Machine-learning estimates, not calculations

| Formula | Symmetry | System | Functional | Remark | Result |
|---|---|---|---|---|---|
| bixbyite In2O3 | Ia-3 | one Al atom in place of a host In atom in the first coordination shell of the Mo-on-In substitution | ML-predicted HSE06 | shallow levels aren't counted | E_C − ε(+2/+1) 0.17 eV |
| m-HfO2 | - | O vacancy beside substitutional N on the O sublattice | ML-HSE06 | shallow levels aren't counted | E_C − ε(+7/+6) 5.48 eV |
| alpha-Al2O3 | R-3c | nearest-neighbor pair of a Cl interstitial and B at an Al site | estimated HSE06 | shallow levels aren't counted | +2/+1 level below the conduction band minimum 7.5 eV |
| α-quartz SiO2 | - | nearest-neighbour configuration of the Ba-on-Si substitution and one Sn atom in place of a host Si atom | surrogate HSE06 | shallow levels aren't counted | transition level below conduction band (+2/+1) 7.29 eV |